Rough figures, taken from calculations and perturbed at random

monoclinic HfO2, Si replacing a Hf atom beside a Lu atom occupying a Hf site / approximate HSE06 / binding energy for all-neutral constituents 1.05 eV
4H-SiC, S_C substitution next to substitutional silicon on the carbon sublattice / approximate HSE06 / binding energy (positive if they attract) (S_C(+2) + Si_C(0) → S_C–Si_C(+2)) -0.06 eV
zinc-blende GaAs (F-43m), first-neighbour pair formed by the Be-on-Ga substitution and Ga at a site normally held by As / approximate HSE06 / binding energy (positive if they attract) (between neutral defects) 0.5 eV
β-Ga2O3, Hf on Ga's site next to Sn on Ga's site / approximate HSE06 / complex binding energy, Hf_Ga(+1) + Sn_Ga(+1) → Hf_Ga–Sn_Ga(+2) -0.92 eV